Surrogate-model predictions

Calculations on GdGaO3(001) (Pnma) on Sr3V2O8(01-12) (R-3m) with estimated r²SCAN+rVV10 yield a separation work of 1.76 J m⁻².